Within ML-r2SCAN+rVV10, the (10-17) surface plane of Ca2CuO2Cl in No. 166 is found to have an ionization energy of 4.6 eV.
The (0001) surface plane of Y2GeCl2 in No. 166 was studied in ML-r2SCAN+rVV10, where its ionization energy equals 4.5 eV.
The (110) surface plane of SnAs2O7 in No. 15 was studied in ML-r2SCAN meta-GGA, where its ionization energy equals 8.7 eV.
Within ML-r2SCAN meta-GGA, the (11-23) surface plane of Mg3CdTe2S2 in No. 148 is found to have an ionization energy of 5.8 eV.
The (012) surface plane of LiVO2 in No. 59 was studied in ML-r2SCAN+U+rVV10, where its ionization energy equals 3.2 eV.
The (010) surface of Ni2Ge5N8 in Cmc21 was studied in ML-r2SCAN meta-GGA, where its ionization energy equals 5.3 eV.
The (001) surface plane of MgInAlO4 in No. 10 was studied in ML-r2SCAN meta-GGA, where its ionization energy equals 6.9 eV.
The (010) surface plane of copper selenate in No. 15 was studied in ML-r2SCAN+U+rVV10, where its ionization energy equals 8.4 eV.
The (001) surface plane of RaSr2SiO5 in No. 2 was studied in ML-r2SCAN meta-GGA, where its ionization energy equals 3.4 eV.
The (10-1) surface plane of Be2B6O11 in No. 1 was studied in ML-r2SCAN meta-GGA, where its ionization energy equals 7.4 eV.
Within ML-r2SCAN meta-GGA, the (001) surface plane of BaBiScTe4 in No. 62 is found to have an ionization energy of 5.1 eV.
Within ML-r2SCAN meta-GGA, the (001) surface plane of gallium antimonate in No. 113 is found to have an ionization energy of 7.3 eV.
Within ML-r2SCAN meta-GGA, the (10-14) surface plane of SmPdO2 in No. 166 (remark: 4f levels left out) is found to have an ionization energy of 4.3 eV.
Within ML-r2SCAN meta-GGA, the (001) surface plane of orthorhombic dysprosium aluminate (remark: 4f levels left out) is found to have an ionization energy of 6.4 eV.
The (-112) surface plane of Hf2SiH34C32N6 in No. 1 was studied in ML-r2SCAN+rVV10, where its ionization energy equals 4.5 eV.
Within ML-r2SCAN meta-GGA, the (10-12) surface plane of PbPa2O6 in No. 162 is found to have an ionization energy of 6.1 eV.
Within ML-r2SCAN meta-GGA, the (010) surface plane of Rb2Mn3Te4 in No. 72 is found to have an ionization energy of 4.3 eV.
The (11-20) surface of Mg4CdS5 in R3m was studied in ML-r2SCAN meta-GGA, where its ionization energy equals 6.3 eV.
The (212) surface plane of BaMg4Te2SO13 in No. 2 was studied in ML-r2SCAN meta-GGA, where its ionization energy equals 6.2 eV.
The (110) surface of HgCd3Te4 in C2 was studied in ML-r2SCAN meta-GGA, where its ionization energy equals 5.5 eV.
The (110) surface plane of tin dioxide in No. 15 was studied in ML-r2SCAN meta-GGA, where its ionization energy equals 7.7 eV.
Within ML-r2SCAN meta-GGA, the (100) surface plane of Cd(NH3)2I2 in No. 12 is found to have an ionization energy of 5.9 eV.
Within ML-r2SCAN meta-GGA, the (010) surface plane of Cu4Mg2V6O21 in No. 1 is found to have an ionization energy of 7.4 eV.
Within ML-r2SCAN meta-GGA, the (10-14) surface plane of CaThSb2 in No. 166 is found to have an ionization energy of 4.3 eV.